Estimates only: a machine-learned model predicted what each named method would give, and no value below is a calculation or measurement. Some random noise has been added.

Within the ML-predicted DFT-HSE06 approximation, the incremental binding energy (separate cluster and interstitial minus the combined complex, all neutral) for an interstitial chromium atom trapped by a vacancy decorated with four Be on adjacent substitutional sites in Si takes the value about 2.7 eV.
The binding energy of the complex for neutral defects (> 0 is attractive) for the complex formed by a carbon interstitial defect and a substitutional zinc dopant in diamond-cubic germanium (Fd3̄m), according to ML-predicted DFT-HSE06, is 1.5 eV.
The table lists the ML-predicted DFT-HSE06 Eb (neutral defects, energy cost of separating the pair) for a substitutional Cl dopant next to a substitutional Te dopant in α-Ge as 1.95 eV.
For diamond cubic Si (Fd3̄m) containing one fluorine atom in an interstitial position attached to a monovacancy with two Zn substituted in its first shell, ML-predicted DFT-HSE06 gives the sequential binding energy (energy with which the preformed neutral cluster holds one further neutral interstitial) as 3.38 eV.
ML-predicted DFT-HSE06 predicts the binding energy (positive if they attract) (between neutral defects) for the hafnium–cadmium complex (Hf_Ge–Cd_Si) in zinc blende Si0.5Ge0.5 (chemically ordered alloy) to be about 0.70 eV.
If ML-predicted DFT-HSE06 is used for La_Ge–As_Ge in diamond-cubic germanium, the resulting association energy for neutral pair from neutral constituents (energy cost of separating the pair) is 1.32 eV.
Going by ML-predicted DFT-HSE06, the binding energy (positive if they attract) (between neutral defects) for an Ag–C defect pair (Ag_{Si}–C_{i}) in diamond cubic Si (Fd-3m, #227) should be 1.65 eV.
The interstitial trapping energy for the complex formed when vanadium at an interstitial site joins a vacancy with four In on neighbouring lattice sites in diamond-cubic Ge (remark: all defects neutral), according to ML-predicted DFT-HSE06, is about 1.86 eV.
When the Nb_i-W_i associate in diamond cubic Si (Fd-3m) is treated with ML-predicted DFT-HSE06, the E_bind (neutral pair from neutral constituents, isolated defects minus complex) is 1.2 eV.
Using ML-predicted DFT-HSE06, we find that the pairing energy (neutral defects, positive if bound) for a pair made of carbon at the germanium position and a cobalt interstitial defect (C_Ge–Co_i) in zinc-blende Si0.5Ge0.5 (F-43m, #216, ordered alloy) is 0.7 eV.
Estimated attachment energy (one extra neutral interstitial joining a neutral cluster, positive if bound) for an interstitial fluorine atom held at a vacant site bordered by two As in substitutional positions in diamond cubic Si (ML-predicted DFT-HSE06): about 2.6 eV.
In the ML-predicted DFT-HSE06 description of the Co interstitial complexed with a substitutional Pd dopant (Co(i)–Pd(Si)) in Si, the pair binding energy (neutral pair from neutral constituents, > 0 is attractive) is about 2.00 eV.
The ML-predicted DFT-HSE06 value of the association energy (energy cost of separating the pair) for neutral pair from neutral constituents for interstitial tungsten complexed with interstitial tungsten (W_i–W_i) in Si is 1.3 eV.
For a system consisting of H on Ge's site next to interstitial Fe in diamond-cubic Ge (Fd-3m), the ML-predicted DFT-HSE06 binding energy of the complex (energy released on pairing) for neutral defects is 3.0 eV.
The ML-predicted DFT-HSE06 complex binding energy for neutral defects (energy cost of separating the pair) for the Co-Mn pair (Co(i)–Mn(i)) in zinc blende GeSi (F-43m, ordered alloy) is 1.0 eV.
Based on ML-predicted DFT-HSE06, the binding energy (positive if they attract) (between neutral defects) for the (Al_{Si}–Y_{Si}) defect complex in zincblende Si0.5Ge0.5 (long-range-ordered alloy) is estimated at 0.5 eV.
Our ML-predicted DFT-HSE06 estimate of the binding energy (positive if they attract) (between neutral defects) for the Co–Fe complex (Co_Ge–Fe_Ge) in diamond-cubic Ge (Fd-3m, #227) is 1.0 eV.
